Estimates for ideal, clean interfaces

Crystal & Functional & Remark & Work of separation [J/m²] \\
\hline
Pt(001)/Y$_{2}$SiO$_{5}$(001) stack & ML-estimated r2SCAN+rVV10 & this method failed a lab check: a work of adhesion's change between two substrates & 1.16 \\
Pm$\bar{3}$n Mo$_{3}$Ge(100)/P6$_{3}$/mmc Re(10$\bar{1}$1) & ML-estimated r2SCAN+rVV10 & - & 5.27 \\
P6$_{3}$/m Nb$_{3}$Se$_{4}$(11$\bar{2}$0)/P4$_{2}$/mnm MoO$_{2}$(001) & ML-estimated r2SCAN+rVV10 & - & 1.09 \\
P$\bar{3}$1c Ti$_{6}$O(10$\bar{1}$0)/I4/mcm Co$_{2}$B(101) & ML-estimated r2SCAN+rVV10 & - & 4.89 \\
P4$_{2}$/mnm MgSb$_{2}$O$_{6}$(001)/P$\bar{4}$m2 InGaSb$_{2}$(100) [zincblende (110)] & ML-estimated r2SCAN+rVV10 & - & 1.39 \\
Pnma BaCu2S2(001) on R-3m TlSbTe2(0001) & ML-estimated r2SCAN+rVV10 & - & 0.63 \\
I-42m Cu2CdGeTe4(001) on I4/mmm Sr3Ti2O7(001) & ML-estimated r2SCAN+rVV10 & - & 0.58 \\
Pm$\bar{3}$m ScAl$_{3}$(110)/Fd$\bar{3}$m YIr$_{2}$(100) & ML-estimated r2SCAN+rVV10 & - & 3.85 \\
I4/mmm In(101)/P6/mmm ThIr$_{5}$(10$\bar{1}$0) & ML-estimated r2SCAN+rVV10 & - & 2.94 \\
P2$_{1}$/c ZnAs$_{2}$(100)/Fd$\bar{3}$m C(100) & ML-estimated r2SCAN+rVV10 & - & 2.13 \\
Fm-3m RbBr(100) on Ama2 Sr2SnS4(010) & ML-estimated r2SCAN+rVV10 & - & 0.32 \\
Fm$\bar{3}$m Co$_{2}$FeAl(111)/Fm$\bar{3}$m ThO$_{2}$(111) & ML-estimated r2SCAN+rVV10 & this method failed a lab check: work of separation & 2.23 \\